Estimated by a model fitted to DFT

## monoclinic HfO2 [P21/c], Na on Hf's site next to Y on Hf's site
estimated HSE06 results
remark: shallow levels aren't counted
energy of the -2/-4 transition above the valence band top: 2.02 eV

## SiC, W substituting C and migrating via a C vacancy, q = +2, 4H
ML-estimated r2SCAN results
migration barrier: 5.3 eV